Rough figures, taken from calculations and perturbed at random

| compound | space group | system | functional | remark | result |
|---|---|---|---|---|---|
| rhombohedral Al2O3 (alumina) | R-3c, rhombohedral | W_i diffusion, corundum, q=+2, unpaired electrons: 2 | approximate DFT-r2SCAN | 1 of the search's elastic bands or relaxations gave no result, which could hide a lower path | migration barrier height along [0 0 1] 4.02 eV |
| hexagonal AlN (aluminum nitride) | P63mc, hexagonal | Sn–vacancy pair moving on the Al sublattice, wurtzite, q=-2 | approximate DFT-r2SCAN | - | E_mig within the (0 0 1) plane 2.54 eV |
| La2O3 | P-3m1 | Be migration by the interstitial mechanism, hexagonal, charge +2 | approximate DFT-HSE06 | The lowest form's or the saddle's largest moves, in the smaller cell and then in HSE06, add up to over 0.8 Å, so HSE06's value is less sure | E_mig within the (0 0 1) plane 0.96 eV |
| rhombohedral LiTaO3 (lithium tantalate) | R3c, rhombohedral | Au_i diffusion, rhombohedral, q=+3 | approximate DFT-r2SCAN | - | migration energy (Em) for three-dimensional transport 2.05 eV |
| orthorhombic Si2N2O (disilicon dinitride oxide) | Cmc21, orthorhombic | Pt_i diffusion, orthorhombic, q=0 | approximate DFT-r2SCAN | - | migration barrier height along [0 0 1] 0.22 eV |
| cubic ZnSe (zinc selenide) | F-43m, cubic | B_i diffusion, zinc-blende, q=+3 | approximate DFT-r2SCAN | - | migration energy (Em) for three-dimensional transport 0.76 eV |
| tetragonal TiO2 (titanium dioxide) | I41/amd, tetragonal | B_i diffusion, anatase, q=+3 | approximate DFT-HSE06 | - | migration energy (Em) for three-dimensional transport 1.15 eV |
| cubic InP (indium phosphide) | F-43m, cubic | Ru_i diffusion, zinc-blende, q=0, unpaired electrons: 2 | approximate DFT-r2SCAN | - | migration energy (Em) for three-dimensional transport 0.79 eV |
| orthorhombic HfO2 (hafnium oxide) | Pca21, orthorhombic | Co_i diffusion, polar orthorhombic, q=+3 | approximate DFT-HSE06 | At the highest saddle the closed shell isn't the lowest electronic state; If the spin changes on the way, to 4 unpaired electrons, the barrier in r2SCAN could be as low as 2.86 eV; If the spin changes on the way, to 4 unpaired electrons, the barrier in HSE06 could be as low as 2.84 eV; If the spin changes on the way, to 2 unpaired electrons, the barrier in r2SCAN in the smaller cell could be as low as 3.11 eV | migration barrier height along [0 0 1] 3.99 eV |